Machine-learning estimates, not calculations

- β-Si3N4, nitrogen-gallium pair (N_i–Ga_Si): estimated DFT-HSE06 (remark: shallow levels aren't counted) transition level above valence band (-2/-4) 4.47 eV
- Si-I, interstitial vanadium atom neighboring aluminum on a lattice site: ML-estimated DFT-HSE06 (remark: shallow levels aren't counted) transition level above valence band (+2/+1) 0.02 eV
- polar orthorhombic HfO2 in Pca21, manganese-yttrium pair (Mn_i–Y_Hf): ML-predicted DFT-HSE06 (remark: shallow levels aren't counted) transition level above valence band (+4/+3) 1.04 eV
- wurtzite GaN in P63mc, lithium-tungsten pair (Li_i–W_Ga): surrogate DFT-HSE06 (remark: shallow levels aren't counted) transition level above valence band (+1/0) 2.96 eV
- rhombohedral perovskite LaAlO3, lanthanum–aluminum divacancy (VLa–VAl): estimated DFT-HSE06 (remark: shallow levels aren't counted) transition level above valence band (-1/-2) 0.99 eV
- 4H-SiC in P63mc, interstitial Be next to interstitial Cr: ML-DFT-HSE06 (remark: shallow levels aren't counted) transition level above valence band (+3/+2) 0.83 eV
- quartz (SiO2) in P3221, vacancy-calcium pair (VO–CaSi): estimated DFT-HSE06 (remark: shallow levels aren't counted) transition level above valence band (+1/0) 2.09 eV
- monoclinic hafnium zirconium oxide HfZrO4 in Pc, yttrium-silver pair (YHf–AgZr), ordered arrangement of the alloy atoms: ML-DFT-HSE06 (remark: shallow levels aren't counted) transition level above valence band (-3/-4) 2.03 eV
- 2H-WSe2, titanium-germanium pair (TiW–GeW): ML-DFT-HSE06 (remark: shallow levels aren't counted) transition level above valence band (0/-1) 0.13 eV
- cubic Sc2O3, zirconium-phosphorus pair (ZrSc–PSc): ML-DFT-HSE06 (remark: shallow levels aren't counted) transition level above valence band (-1/-3) 5.09 eV
- cubic GaAs, tellurium-niobium pair (TeAs–NbGa): ML-estimated DFT-HSE06 (remark: shallow levels aren't counted) transition level above valence band (+2/+1) 0.2 eV
- tetragonal SrTiO3 in I4/mcm, C on O's site next to Cu on Ti's site: ML-DFT-HSE06 (remark: shallow levels aren't counted) transition level above valence band (+5/+4) 1.22 eV
- periclase (MgO), iron-boron pair (FeMg–BMg): surrogate DFT-HSE06 (remark: shallow levels aren't counted) transition level above valence band (+3/+2) 0.48 eV
- B4 ZnO, tin-phosphorus pair (SnZn–PZn): estimated DFT-HSE06 (remark: shallow levels aren't counted) transition level above valence band (+3/+2) 1.96 eV
- rutile SnO2 in P42/mnm, Na on Sn's site next to interstitial Ni: estimated DFT-HSE06 (remark: shallow levels aren't counted) transition level above valence band (0/-1) 1.24 eV
- beta-Ga2O3, molybdenum-manganese pair (MoGa–MnGa): estimated DFT-HSE06 (remark: shallow levels aren't counted) transition level above valence band (0/-1) 3.51 eV
- zinc-blende SiGe, carbon-boron pair (C_i–B_Ge), ordered arrangement of the alloy atoms: ML-estimated DFT-HSE06 (remark: shallow levels aren't counted) transition level above valence band (0/-1) 0.64 eV
- zinc-blende ZnS, vacancy-carbon pair (VZn–CZn): surrogate DFT-HSE06 (remark: shallow levels aren't counted) transition level above valence band (+2/0) 0.32 eV
- molybdenite (MoS2) in P63/mmc, phosphorus-germanium pair (PMo–GeMo): ML-DFT-HSE06 (remark: shallow levels aren't counted) transition level above valence band (-1/-2) 0.7 eV
- cubic copper oxide Cu2O in Pn-3m, zinc-germanium pair (ZnCu–GeCu): ML-DFT-HSE06 (remark: shallow levels aren't counted) transition level above valence band (+2/+1) 0.99 eV
- corundum (Al2O3), chromium-rhenium pair (Cr_i–Re_Al): estimated DFT-HSE06 (remark: shallow levels aren't counted) transition level above valence band (+5/+4) 0.89 eV
- InGaZnO4 in P2/m, Cd on Zn's site next to Sr on Ga's site, an ordered alloy: surrogate DFT-HSE06 (remark: shallow levels aren't counted) transition level above valence band (+2/+1) 0.04 eV
- zinc-blende ZnTe, fluorine-chlorine pair (FTe–ClTe): ML-DFT-HSE06 (remark: shallow levels aren't counted) transition level above valence band (0/-2) 2.1 eV
- monoclinic ZrO2 in P21/c, W on Zr's site next to interstitial Cl: estimated DFT-HSE06 (remark: shallow levels aren't counted) transition level above valence band (-2/-3) 5.16 eV